Estimated by a model fitted to DFT

compound & functional & remark & work of separation [J/m²] \\
\hline
hexagonal Tl (10-11)/cubic Ca (111) stack & ML-predicted r²SCAN+rVV10 & - & 1.4 \\
I-43m Pd16S7(110) on Pnma BaCeO3(001) & ML-predicted r²SCAN+rVV10 & this method failed a lab check: work of separation & 1.3 \\
rhombohedral NiS (10-11)/monoclinic LaNbO4 (010) stack & ML-predicted r²SCAN+rVV10 & this method failed a lab check: work of separation & 0.4 \\
orthorhombic Ba3GeO (010)/cubic LiCl (100) stack & ML-predicted r²SCAN+rVV10 & - & 0.5 \\